formula	symmetry	system	functional	remark	result
a-Y₀.₆Al₀.₄O₁.₅/InGaAs₂	-	-	ML-r2SCAN with hybrid band edges	a learned potential made the glass; this method failed a lab check	conduction band offset ΔEc (positive if lower in InGaAs₂) 2.9 eV
orthorhombic V₃B₄(001) on a tetragonal BaAu₂O₄(110) substrate	-	-	ML-r2SCAN+rVV10 with HSE06 band edges	this method failed a lab check	n-type Schottky barrier 1.2 eV
La2RhAl3	P6/mmm	(10-10) surface	ML-r²SCAN	-	E_surf 1.1 J/m2
hexagonal MoC(101̄0) on a cubic Sr₃BiN(100) substrate, lattice match 2	-	-	ML-r2SCAN+rVV10 with HSE06 band edges	this method failed a lab check	n-type Schottky barrier 0.5 eV
amorphous As40Ga6Se54	-	-	ML-r2SCAN+D3	a learned potential made the glass	estimated band gap excluding tail states 1.6 eV
amorphous Mg56Al23Ta12Si9 oxide	-	-	an ML model of a learned potential	-	density 3.9 g/cm³
hexagonal LiPd(101̄0)/cubic GaN(110)	-	-	ML-r2SCAN+rVV10	this method failed a lab check	work of separation 2.1 J/m2
LiBeSb	F-43m	Ni on Be's site	an ML model of the study of a defect (r2SCAN, against HSE06's band edges)	further charges may be stable	energy of formation of the defect with the Fermi energy at the gap centre, in the growth limit that favours it 0.9 eV
Zr	P63/mmc	dilute Ba solute	ML-r²SCAN	-	solution energy relative to the elemental solute 2.4 eV
Ba₂YbReO₆	Fm3̄m	-	ML-r²SCAN	-	incompressibility 147 GPa
Ac₄CuO₇(010) surface	C2/m	-	ML-r²SCAN	-	E_surf 1.0 J/m2
NiAl(110) bonded to TiO₂(110) (brookite structure)	-	-	ML-r2SCAN+rVV10 with HSE06 band edges	-	n-type Schottky barrier 0.3 eV